Estimates, from a fitted model

Table. ML-estimated hardness [HV].
LaRhSeCl4: 190
magnesium bismuth oxide MgBi2O4: 424
strontium nickel oxide Sr2NiO4: 737
chromium palladium selenide Cr2PdSe4: 328
ytterbium copper oxide Yb2CuO4: 748
NiSiCu2: 562
Dy6Mo10O39: 420
titanium gallium silicide TiGa0.4Si1.6: 914